Machine-learning estimates, not calculations

Calculations on Pnma Ru2Si(010) on Fd-3m LaRh2(110) with ML-predicted r2SCAN+rVV10 yield an interface separation energy of 4 J m-2.
With ML-predicted r2SCAN+rVV10, we obtain for orthorhombic Si<sub>2</sub>N<sub>2</sub>O(100) with a rhombohedral Cs<sub>2</sub>O(0001) overlayer an interface separation energy of 1.1 J m-2.
Calculations on hexagonal AuSn(10-10) with a rock-salt NdTe(100) overlayer with ML-predicted r2SCAN+rVV10 yield an interface separation energy of 1.1 J m-2.
With ML-predicted r2SCAN+rVV10, we obtain for trigonal GaAsO<sub>4</sub>(01-12) with a tetragonal Sr<sub>4</sub>As<sub>2</sub>O(001) overlayer an interface separation energy of 1.5 J m-2.